Estimates only: a machine-learned model predicted what each named method would give, and no value below is a calculation or measurement. Some random noise has been added.

Based on ML-r2SCAN meta-GGA, the dopant segregation energy (best interface site relative to the semiconductor interior, negative if the interface is preferred) for the fluorine interstitial at an interface site in the Yb/Ge(111) stack (remark: an idealized interface) is estimated at -3.4 eV.
If you need the complex binding energy (neutral pair from neutral constituents, energy released on pairing) for the O(S)–Naᵢ pair in zincblende ZnS, ML-HSE06 hybrid DFT gives about 1.2 eV.
System: the Ag(111)-on-Mo$_5$Si$_3$(101) interface carrying hydrogen impurities at 1.1e15 cm⁻² (remark: this method has passed no lab check, and failed one on pairs that react); functional: ML-r2SCAN+rVV10; work of adhesion (energy per area to part the interface into relaxed surfaces, leaving the impurity where the energy is lower): about 1.56 J/m2.
For a system consisting of an interstitial chlorine atom at the buried interface of Zr$_5$Ge$_3$-covered Si(100) (remark: an idealized interface), the ML-r2SCAN meta-GGA dopant segregation energy (best interface site relative to the semiconductor interior, negative if the interface is preferred) is about -4.20 eV.
[ML-HSE06 hybrid DFT] The binding energy of the complex (energy cost of separating the pair) for neutral pair from neutral constituents for Pt on Si's site next to S on Si's site in zinc-blende SiGe (F-43m, an ordered alloy) is about 1.4 eV.
According to ML-r2SCAN meta-GGA, the interface segregation energy (lowest-energy interface site minus semiconductor bulk site) for one oxygen atom in an interstitial position at the interface of Si(100) with an overlayer of amorphous Ga$_{0.7}$La$_{0.3}$O$_{1.5}$ (remark: an idealized interface; a learned potential made the glass) equals about -1.0 eV.
